Estimates, from a fitted model

# ML-estimated incompressibility [GPa]; ML-estimated thermal conductivity λ [W/(cm K)]
SrLiF$_{3}$: 79 0.0351
NdFeVO0.94F0.06: 115 0.0387
Zr$_{2}$GaN: 170 0.228
TaNbV: 193 0.164
NdTe$_{0.75}$Se$_{2.25}$: 49.4 0.136
Sm3Al2V3HgSe16: 41.5 0.0062
Cs$_{6}$PGa$_{3}$C$_{3}$O$_{16}$: 35.9 0.0111
AlSbTe$_{4}$: 23.9 0.0085
KI$_{3}$: 7.3 0.0058
Mn$_{6}$CuCd$_{3}$O$_{25}$: 30.9 0.0229
Sr$_{2}$N$_{3}$: 63 0.0280
Al$_{0.94}$In$_{0.06}$N: 200 0.268
AsCl$_{2.2}$Br$_{0.8}$: 8.2 0.0074
CaCeI$_{4}$: 18.3 0.0074
Ta2S3O14: 48.9 0.0455
CaMoS4: 43.4 0.0240
CsCdZn$_{2}$F$_{7}$: 61 0.0175
RuB$_{4}$: 275 0.391
CsBe2Cl5: 13.4 0.0104
Bi$_{0.76}$Sb$_{1.24}$S$_{3}$: 32.5 0.0083
Sr$_{0.92}$Mn$_{0.08}$O: 98 0.0303
AgNiGaF$_{6}$: 73 0.0178
Ho$_{2}$Sn$_{4}$N$_{6}$C: 79 0.0300
Nb0.42Mo0.58: 225 1.13